Estimated by a model fitted to DFT

Within ML-estimated r²SCAN, Hf_i migration in ordered zincblende In0.5Ga0.5As (+2 charge state) is found to have a migration barrier of 1.16 eV. P_i migration in wurtzite BeO (+1 charge state) was studied in ML-HSE06, where its migration barrier equals 1.64 eV. Pt_i migration in rhombohedral LaAlO3 (neutral) was studied in ML-predicted r²SCAN, where its migration barrier equals 1.49 eV. Au migration by the interstitial mechanism in ZnSe (space group F-43m) (zinc-blende, charge +1) was studied in surrogate HSE06, where its migration barrier equals 0.46 eV. Pd_i migration in garnet Y3Al5O12 (+2 charge state) was studied in ML-r²SCAN, where its migration barrier equals 0.95 eV. Br migration by the interstitial mechanism in Si (space group Fd-3m) (diamond-cubic, charge -1) was studied in ML-estimated HSE06, where its migration barrier equals 1.24 eV. Fe_i migration in β-Si3N4 (+3 charge state) was studied in surrogate r²SCAN, where its migration barrier equals 0.35 eV. Within ML-predicted HSE06, interstitial vanadium diffusion in 3C-SiC (+2 charge state) is found to have a migration barrier of 2.86 eV. Within ML-estimated HSE06, vacancy-assisted diffusion of substitutional Ge on B sites in zincblende BN (-2 charge state) is found to have a migration barrier of 3.69 eV. Al_i migration in α-quartz SiO2 (-1 charge state) was studied in ML-predicted HSE06, where its migration barrier equals 1.45 eV. Co_i migration in anatase TiO2 (+1 charge state) was studied in ML-r²SCAN, where its migration barrier equals 0.85 eV. Within ML-predicted r²SCAN, Hf_i migration in GaP (+1 charge state) is found to have a migration barrier of 1.98 eV.